{"formula": "NaInTeSe", "sg": "I2_12_12_1", "xc": "ML-r2SCAN+rVV10 and r2SCAN", "averaged LO-phonon energy ELO [meV]": 22.0}
{"formula": "Mg2TiCl6", "sg": "P-31m", "xc": "ML-r2SCAN+U shifted to the HSE06 gap", "RI (long-wavelength limit)": 1.73}
{"formula": "Rb2NpSnSe4", "sg": "P2/m", "xc": "ML-r2SCAN+rVV10", "E_CB2 − E_CB1 [eV]": 0.05}
{"formula": "Al5As3S3", "sg": "Pmm2", "case": "Ni(As), at the chemical potential limit most favorable to the defect", "xc": "ML-r2SCAN with HSE06 band edges", "remark": "further charges may be stable", "ΔEf(q = -1) with the Fermi energy at the VBM [eV]": 2.96}